Neural-network predictions for known or invented materials (not simulated directly)

With ML-HSE06 with spin–orbit coupling, we obtain for the junction between GaP0.3125As0.6875 and Al0.875In0.125P grown on GaAs(110) (remark: this method failed a lab check) a VBM of GaAs0.6875P0.3125 relative to In0.125Al0.875P of 0.8 eV.
Calculations on the (01-13) surface of Zr2C (P-3m1) with ML-r²SCAN yield a WF of 3.3 eV.
Calculations on Tc in Cu at 850 K with ML-r²SCAN yield a segregation free energy at grain boundaries (ΔF_seg) of -0.3 eV.
With ML-r²SCAN, we obtain for the (111) Sr2BClO3 surface (Pc, monoclinic) an ionisation energy of 4.9 eV.
Calculations on ZnPtTa (P63/mmc, hexagonal) with ML-HSE06 yield a predicted Eg of 0.0 eV.
With ML-r2SCAN with HSE06 band edges, we obtain for the point defect Br_Se in TiCu2Se3 (C2/m, monoclinic) (remark: further charges may be stable) a (+/0) charge transition level above the VBM of 0.7 eV.
Calculations on In0.5625Ga0.4375As/GaAs0.6875Sb0.3125 on Si0.25Ge0.75(001) with ML-HSE06 with spin–orbit coupling (remark: this method failed a lab check) yield a CBM of GaAs0.6875Sb0.3125 relative to In0.5625Ga0.4375As of 0.5 eV.
Calculations on amorphous Ta82Hf10Nb8 oxide with ML-r2SCAN with HSE06's shift (remark: a learned potential made the glass; this method failed a lab check) yield a predicted Tauc bandgap Eg of 4.6 eV.
Calculations on AgFe3Li2S6 (P3m1, trigonal) with ML-HSE06 yield a predicted Eg of 1.0 eV.
With ML-r²SCAN, we obtain for Fe75Si16Nb9 metallic glass (remark: a learned potential made the glass) a formation energy per atom (E_form) of 0.0 eV atom⁻¹.
Calculations on the (010) Ti7SiO16 surface (P1, triclinic) with ML-r²SCAN yield an E_surf of 1.1 J/m².
Calculations on ordered Ba0.5Ca0.5Sn (Amm2, orthorhombic) with ML-r²SCAN yield an incompressibility of 34 GPa.
Calculations on amorphous 43.5Al2O3–38.7SiO2–17.7Y2O3 (mol%) with ML-r²SCAN (remark: a learned potential made the glass) yield a formation energy per atom (ΔEf) of -3.2 eV atom⁻¹.
Calculations on B vacancy in LiB13C2 (Imma) with ML-r2SCAN with HSE06 band edges (remark: further charges may be stable) yield a (+/0) charge transition level above the VBM of 0.6 eV.
With ML-r2SCAN+rVV10, quasi-harmonic to first order, we obtain for La4Sm4GePbSe6 (I4/mmm) a mean linear thermal expansion coefficient at 300 K from r2SCAN of 11 10⁻⁶/K.
Calculations on Sn3CsP3 (Pmc21, orthorhombic) with ML-r²SCAN yield a r2SCAN-BTE orientationally averaged lattice thermal conductivity at 300 K in the isotopically pure limit of 1.9 W m-1 K-1.
Calculations on the interface between Sr(111) and Ta2O5(110) (B-type pentoxide structure) with ML-r2SCAN+rVV10 with HSE06 band edges yield a barrier height ΦBn of 0.6 eV.
With ML-r2SCAN+rVV10, we obtain for Bi3Sn3La2Sb (Cm, monoclinic) a plasma energy ħω_p of 3.6 eV.
Calculations on Na2La7Mn7In7S24 (P21/m) with ML-r2SCAN+rVV10 (remark: without LO-TO splitting) yield an ω_max(Γ) of 345 1/cm.
With ML-HSE06, we obtain for MnBa2Se3 (Pnma, orthorhombic) a high-frequency dielectric constant ε∞ of 5.3.
Calculations on a film of La0.7Al0.3O1.5 on single-layer WSe2 with ML-r2SCAN with hybrid band edges (remark: a learned potential made the glass; this method failed a lab check) yield a ΔEc (La0.7Al0.3O1.5 minus WSe2) of 2.9 eV.
With ML-r²SCAN, we obtain for CaLiPO4 (P31c, trigonal) a predicted Eg of 5.9 eV.
With ML-r2SCAN+rVV10 with HSE06 band edges, we obtain for the interface between Cu3Au(111) and Al-ended LiAlO2(101) (γ-LiAlO2 structure) a barrier height ΦBn of 3.4 eV.
With ML-r²SCAN, we obtain for the (023) surface of Na2Au3Ga5 (Cmc21) a WF of 3.7 eV.